# Properties predicted by machine learning for known or invented materials

ML-r²SCAN+rVV10 run on tetragonal Ag2BaSbAs (space group P4/nmm) finished: bulk over shear modulus = 2.6
ML-DFT (r2SCAN) run on tetragonal Zr5S4 (space group I4/m) finished: bulk over shear modulus = 2.9
ML-DFT (r2SCAN) run on tetragonal Pd7ZrSb2 (space group I4/mmm) finished: bulk over shear modulus = 3.3
ML-DFT (r2SCAN) run on rhombohedral TiZr3Pb4O12 (space group R3m) finished: bulk over shear modulus = 3.4
ML-DFT (r2SCAN) run on Mg4Zn2Ga5 (space group P2/m) finished: bulk over shear modulus = 2.6
ML-r²SCAN+rVV10 run on Mg3Be8Zn4Te12Se3 (space group Imm2) finished: bulk over shear modulus = 1.8
ML-DFT (r2SCAN) run on Yb2O2Te (space group P-3m1) finished: bulk over shear modulus = 2.1
ML-DFT (r2SCAN) run on Ti4OC2Sb (space group P-6m2) finished: bulk over shear modulus = 1.9
ML-DFT (r2SCAN) run on tetragonal V3NbAs4Se4 (space group P4_2/n) finished: bulk over shear modulus = 1.5
ML-DFT (r2SCAN) run on tetragonal Os2LaGeAs (space group I4mm) finished: bulk over shear modulus = 1.7
ML-DFT (r2SCAN) run on tetragonal Ga5MnHf (space group P4/mmm) finished: bulk over shear modulus = 2.0
ML-DFT (r2SCAN) run on trigonal AlCu6La2 (space group P-3m1) finished: bulk over shear modulus = 3.6
ML-DFT (r2SCAN) run on orthorhombic Ta2O5 (space group Cmmm) finished: bulk over shear modulus = 3.3
ML-DFT (r2SCAN) run on orthorhombic GaPd2B (space group Cmcm) finished: bulk over shear modulus = 3.0
ML-DFT (r2SCAN) run on orthorhombic Ga2AgCa3 (space group Cmmm) finished: bulk over shear modulus = 1.8
ML-r²SCAN+rVV10 run on rhombohedral Au2In2Ba (space group R-3m) finished: bulk over shear modulus = 3.2